A fitted model's guesses for materials that may not exist

We ran ML-r²SCAN with HSE06 band edges on an YB12/ZnS(110) stack (remark: this method failed a lab check) and found that its Schottky barrier height for electrons is 1.10 eV. We ran ML-r²SCAN with HSE06 band edges on a Ni2B/CdTe(110) stack (remark: this method failed a lab check) and found that its Schottky barrier height for electrons is 0.05 eV. We ran ML-r²SCAN with HSE06 band edges on LaGe on InAlAs2(001) (remark: this method failed a lab check) and found that its Schottky barrier height for electrons is 0.17 eV. When MgIn on diamond(001) is calculated with ML-r²SCAN with HSE06 band edges (remark: this method failed a lab check), the Schottky barrier height for electrons is 4.64 eV. We ran ML-r²SCAN with HSE06 band edges on a Sr/H-terminated diamond(111) stack (remark: this method failed a lab check) and found that its Schottky barrier height for electrons is 3.50 eV. We ran ML-r²SCAN with HSE06 band edges on a MgEr/O-terminated diamond(110) stack (remark: this method failed a lab check; 4f levels left out) and found that its Schottky barrier height for electrons is 3.78 eV. We ran ML-r²SCAN with HSE06 band edges on LaPb3 on ZnS(001) (remark: this method failed a lab check) and found that its Schottky barrier height for electrons is 0.89 eV. When a ZrIr3/Ge(111) stack is calculated with ML-r²SCAN with HSE06 band edges (remark: this method failed a lab check), the Schottky barrier height for electrons is 0.58 eV. When a Nb3Ga/SiGe(110) stack is calculated with ML-r²SCAN with HSE06 band edges (remark: this method failed a lab check), the Schottky barrier height for electrons is 0.52 eV. We ran ML-r²SCAN with HSE06 band edges on a HfOs/SiGe(110) stack (remark: this method failed a lab check) and found that its Schottky barrier height for electrons is 0.52 eV. We ran ML-r²SCAN with HSE06 band edges on a ZrPd3/O-terminated diamond(100) stack (remark: this method failed a lab check) and found that its Schottky barrier height for electrons is 3.30 eV. We ran ML-r²SCAN with HSE06 band edges on PdCu on Si(110), with segregated Sr (remark: this method failed a lab check) and found that its Schottky barrier height for electrons is 0.53 eV. When ZrMo2 on Ge(110) is calculated with ML-r²SCAN with HSE06 band edges (remark: this method failed a lab check), the Schottky barrier height for electrons is 0.50 eV. When NbGa3 on InP(001) is calculated with ML-r²SCAN with HSE06 band edges (remark: this method failed a lab check), the Schottky barrier height for electrons is 0.31 eV. We ran ML-r²SCAN with HSE06 band edges on a PdGa5/Si(110) stack, with interfacial Hf (remark: this method failed a lab check) and found that its Schottky barrier height for electrons is 0.54 eV. We ran ML-r²SCAN with HSE06 band edges on a Ta2Ni/BeTe(001) stack (remark: this method failed a lab check) and found that its Schottky barrier height for electrons is 2.05 eV.